formula, space group, system, functional, remark, result
barium phosphide BaP8, "P-1, no. 2", "S_P defect, under the most favorable growth conditions for the defect", ML-r²SCAN with HSE06 band edges, further charges may be stable, formation energy at the VBM for charge state 0 1.65 eV
BeP2, C2/c, C on P's site, ML-DD-RSH-CAM, further charges may be stable, E_CBM - E(0/1-) 1.37 eV
Ba6Ra2Sr4La3TbS16, "P4/nmm, no. 129", -, ML-DFT (r2SCAN), -, transverse speed of sound 2.60 km/s
La-Ga-Fe-Co compound La5GaFe2Co, "R32, no. 155", -, ML-DFT (r2SCAN), -, optical absorption per unit volume of a small spherical particle in water between 400 and 700 nm 14.8 μm²/μm³
zinc aluminum oxide Zn3Al2O6, "R3, no. 146", -, ML-DFT (r2SCAN), -, hole polaron effective mass 10.9 m0
Nb4Ir, Fmmm, -, ML-DFT (r2SCAN), "probably metallic, and in good metals electrons carry most of the heat", amorphous limit of the lattice thermal conductivity 0.87 W/(m·K)
calcium cobalt phosphide CaCo4P3, "P4/mmm, no. 123", -, ML-DFT (r2SCAN), -, 66 component of the elastic stiffness tensor in Voigt notation 124.1 GPa
YSc4Ga, Cmmm, -, ML-DFT (r2SCAN), -, 11 component of the elastic stiffness tensor in Voigt notation 96 GPa
C12H17N3O2S, "Pc, no. 7", -, ML-r²SCAN+SOC, -, spin-splitting energy ΔE (CB) 0.0 meV
magnesium tantalum oxide MgTa2O5, "P2/c, no. 13", (010) facet, ML-r²SCAN+U, -, estimated surface gap 0.42 eV
Sc4BN, "P2/m, no. 10", -, ML-DFT (r2SCAN), -, wavelength of the reflectance dip 449 nm
GdSi2As12Ru5, "P1, no. 1", -, ML-DFT (r2SCAN), -, vibrational Helmholtz free energy at 1000 K -342 meV atom⁻¹